Ag1 Al1 Cd2 Ga2 S3 Se4 (P21) / ML-r2SCAN+rVV10 / predicted direct-gap volume deformation potential aV: -2.52 eV
C16 Cl2 Hg1 K12 N4 O2 (P-1) / ML-r2SCAN+rVV10 / predicted direct-gap volume deformation potential aV: 0.31 eV
Mn3 O40 Si2 Sr6 Te9 (Cmme) / ML-r²SCAN / predicted direct-gap volume deformation potential aV: -0.01 eV
Mo2 O11 Se2 Sr1 (I41/amd) / ML-r2SCAN+rVV10 / predicted direct-gap volume deformation potential aV: 1.13 eV
As2 Li3 O8 Sc1 (C2/m) / ML-r²SCAN / predicted direct-gap volume deformation potential aV: -2.19 eV
C2 O6 Rb1 Sc1 (R-3) / ML-r²SCAN / predicted direct-gap volume deformation potential aV: -1.09 eV
In1 O1 S1 Y1 (Pmn21) / ML-r2SCAN+rVV10 / predicted direct-gap volume deformation potential aV: 1.99 eV
Ca1 Li2 Si1 Te4 (I-42m) / ML-r2SCAN+rVV10 / predicted direct-gap volume deformation potential aV: 2.70 eV
F13 Ga1 Sb4 (I4/m) / ML-r2SCAN+rVV10 / predicted direct-gap volume deformation potential aV: 3.26 eV
Ag6 Ge3 Se17 Sn6 Sr2 (C2) / ML-r²SCAN / predicted direct-gap volume deformation potential aV: 3.09 eV
F12 P2 Sr1 (C2) / ML-r2SCAN+rVV10 / predicted direct-gap volume deformation potential aV: -1.31 eV
C9 Ca6 Cr1 O3 (P21/m) / ML-r2SCAN+rVV10 / predicted direct-gap volume deformation potential aV: 0.62 eV